# Values estimated by a neural network for real and hypothetical materials

Calculations on MnNi$_{3}$ on an InP(100) substrate with ML-r²SCAN with HSE06 band edges (remark: this method failed a lab check) yield an electron injection barrier of 0.34 eV.